| Formula | Symmetry | Theory | Predicted E_g^SOC [eV] |
|---|---|---|---|
| Fe4PdAl | No. 123 | ML-r2SCAN | 0.00 |
| Ga3Sn4 | No. 166 | ML-r2SCAN+rVV10 | 0.00 |
| Li18AgI16Cl5 | No. 146 | ML-HSE06 | 1.63 |
| Fr2Mg2SbP | No. 99 | ML-HSE06 | 1.16 |